# Estimates from a network trained on simulations for real and hypothetical materials

- Sc2W3Mn4Ga3C6 (space group P-62m): ML-r²SCAN shear modulus μ 115 GPa